Estimates for ideal, clean interfaces

[surrogate r²SCAN+rVV10] MoC(10−11) with an Ag(001) overlayer (remark: this method has passed no lab check, and failed one on pairs that react): work of separation = 2.35 J/m²